Surrogate-model predictions

formula  method  remark  work of separation W_sep [J m⁻²]
Pm-3m Ni3Si(110) on C2/m Al2O3(100)  ML-estimated r2SCAN+rVV10  this method failed a lab check: work of separation  1.05
Cmce BaSiN2(010)/P-43m Cu3TaSe4(110) interface  ML-estimated r2SCAN+rVV10  -  0.97
Fm-3m Cu(111)/Fm-3m YB12(111) interface  ML-estimated r2SCAN+rVV10  -  4.15
Pm-3m VTc(100)/Fm-3m Ag(100) interface  ML-estimated r2SCAN+rVV10  -  3.6
P6/mmm YGa2(10-11)/Cmc21 Bi2SiO5(110) interface  ML-estimated r2SCAN+rVV10  this method failed a lab check: work of separation  2.35
Fm-3m SnF3(111)/Cmc21 HfGeTe4(010) interface  ML-estimated r2SCAN+rVV10  -  0.22
Pm-3m Ti3AlN(110)/Fd-3m Ti2C(110) interface  ML-estimated r2SCAN+rVV10  -  4.49
Cmcm Pd3S(110)/Fm-3m NiSi2(110) interface  ML-estimated r2SCAN+rVV10  -  2.76
Zn(0001)/lithiophosphate-structured Li3PO4(110) interface  ML-estimated r2SCAN+rVV10  this method failed a lab check: a work of adhesion's change between two substrates  0.39
Pm-3m FeCo(110) on Pnma YCuS2(101)  ML-estimated r2SCAN+rVV10  this method failed a lab check: work of separation  1.85
P-3m1 CaZn2As2(10-11) on P63mc PbI2(0001) [4H polytype]  ML-estimated r2SCAN+rVV10  -  0.24
Im-3m Nb(100)/Fm-3m Co(110) interface  ML-estimated r2SCAN+rVV10  -  4.36
AgMg(110) on Ta-ended TaN(10−11) (tungsten carbide structure)  ML-estimated r2SCAN+rVV10  this method has passed no lab check, and failed one on pairs that react  2.77
P6/mmm BaAg5(0001)/P63/mmc RhTe(10-10) interface  ML-estimated r2SCAN+rVV10  -  1.16
C2/c Cu6Sn5(110) on Pnma Sr2Si(001)  ML-estimated r2SCAN+rVV10  this method failed a lab check: work of separation  1.61
Pm-3m MgPd(110)/Pbcm TlF(100) interface  ML-estimated r2SCAN+rVV10  this method failed a lab check: work of separation  0.72
Fm-3m Rb2O(110)/P63/mmc TlInS2(0001) interface  ML-estimated r2SCAN+rVV10  -  0.65
Pmn21 TaIrTe4(001)/Pm-3n Nb3Ge(111) interface  ML-estimated r2SCAN+rVV10  -  1.75
Sb(0001)/pseudobrookite-structured Ta3N5(011) interface  ML-estimated r2SCAN+rVV10  this method failed its lab check  0.48
Li(110)/rock salt-structured LiF(001) interface  ML-estimated r2SCAN+rVV10  this method failed a lab check: a work of adhesion's change between two substrates  0.37
P63/mmc La(0001) on P-6m2 MoP(0001)  ML-estimated r2SCAN+rVV10  -  3.42
Fm-3m ThO2(110) on P63/mmc K3As(0001)  ML-estimated r2SCAN+rVV10  -  0.6
Cmcm HfSi2(010)/Pnma IrGe(011) interface  ML-estimated r2SCAN+rVV10  -  3.41
R-3m Bi(0001)/R3m ZrCl2(0001) interface  ML-estimated r2SCAN+rVV10  this method failed a lab check: work of separation  0.22
P-3m1 PtTe2(0001)/Pnma PtSi(101) interface  ML-estimated r2SCAN+rVV10  -  1.18
P6/mmm LaZn5(0001) on F-43m Li2AgSb(110)  ML-estimated r2SCAN+rVV10  this method failed a lab check: work of separation  1.64
I4/mcm Hf2Si(001)/Pm-3m BaSnO3(100) interface  ML-estimated r2SCAN+rVV10  this method failed a lab check: work of separation  3.62
Cmcm ZrGe2(010) on Cmcm La3TaO7(001)  ML-estimated r2SCAN+rVV10  this method failed a lab check: work of separation  2.02
Pm-3m TbHg(100)/P-3m1 Ta2C(0001) interface  ML-estimated r2SCAN+rVV10  -  3.27
Pnma NiSi(001) on R-3m PdCoO2(01-15)  ML-estimated r2SCAN+rVV10  -  3.36
Fm-3m TaC(100)/Fm-3m BaF2(111) interface  ML-estimated r2SCAN+rVV10  this method failed a lab check: work of separation  0.77
I4/mmm In(110)/P63/mmc Hf(10-11) interface  ML-estimated r2SCAN+rVV10  -  2.78